ML-r2SCAN+rVV10 gives bilayer TaPtCl5 (remark: this method failed a lab check) an interlayer separation energy of 0.207 J m-2.
ML-r2SCAN+rVV10 gives two-layer As₂S₃ (bulk space group 2) (remark: this method failed a lab check) an interlayer separation energy of 0.261 J m-2.
ML-r2SCAN+rVV10 predicts that double-layer NbCoTe₄ (remark: this method failed a lab check) has an interlayer separation energy of 0.365 J m-2.
ML-r2SCAN+rVV10 gives double-layer CsHg₅Cl₁₁ (remark: this method failed a lab check) an interlayer separation energy of 0.375 J m-2.
ML-r2SCAN+rVV10 gives double-layer AlTe (remark: this method failed a lab check) an interlayer separation energy of 0.215 J m-2.
ML-r2SCAN+rVV10 predicts that double-layer NiO (remark: this method failed a lab check) has an interlayer separation energy of 0.503 J m-2.
ML-r2SCAN+rVV10 predicts that double-layer NbO₂Br (remark: this method failed a lab check) has an interlayer separation energy of 0.251 J m-2.
ML-r2SCAN+rVV10 gives double-layer InSbTe₃ (remark: this method failed a lab check) an interlayer separation energy of 0.303 J m-2.
ML-r2SCAN+rVV10 gives double-layer SiSb₂Te₄ (remark: this method failed a lab check) an interlayer separation energy of 0.329 J m-2.
ML-r2SCAN+rVV10 predicts that bilayer CdPSe3 (remark: this method failed a lab check) has an interlayer separation energy of 0.249 J m-2.
ML-r2SCAN+rVV10 gives double-layer Zr₅P₂Te₄ (remark: this method failed a lab check) an interlayer separation energy of 0.381 J m-2.
ML-r2SCAN+rVV10 predicts that bilayer MnSe2 (remark: this method failed a lab check) has an interlayer separation energy of 0.316 J m-2.
ML-r2SCAN+rVV10 gives double-layer SnP₂ (remark: this method failed a lab check) an interlayer separation energy of 0.360 J m-2.
ML-r2SCAN+rVV10 predicts that double-layer CrCuP₂Se₆ (remark: this method failed a lab check) has an interlayer separation energy of 0.274 J m-2.
ML-r2SCAN+rVV10 predicts that double-layer FeS(SH) (remark: this method failed a lab check) has an interlayer separation energy of 0.486 J m-2.
ML-r2SCAN+rVV10 gives bilayer CrP2S (remark: this method failed a lab check) an interlayer separation energy of 0.388 J m-2.
ML-r2SCAN+rVV10 gives bilayer Zr3Se2 (remark: this method failed a lab check) an interlayer separation energy of 0.451 J m-2.
ML-r2SCAN+rVV10 gives double-layer AgAlP₂Se₆ (remark: this method failed a lab check) an interlayer separation energy of 0.257 J m-2.
ML-r2SCAN+rVV10 gives double-layer WSe₂ (remark: this method failed a lab check) an interlayer separation energy of 0.350 J m-2.
ML-r2SCAN+rVV10 gives double-layer HfTeS (remark: this method failed a lab check) an interlayer separation energy of 0.278 J m-2.
ML-r2SCAN+rVV10 gives double-layer TaClTe₂ (remark: this method failed a lab check) an interlayer separation energy of 0.293 J m-2.
ML-r2SCAN+rVV10 predicts that double-layer Pt₆AgTe₆ (remark: this method failed a lab check) has an interlayer separation energy of 0.635 J m-2.
ML-r2SCAN+rVV10 gives double-layer NaTa₂S₄ (remark: this method failed a lab check) an interlayer separation energy of 0.377 J m-2.
ML-r2SCAN+rVV10 gives double-layer CrSBr (remark: this method failed a lab check) an interlayer separation energy of 0.239 J m-2.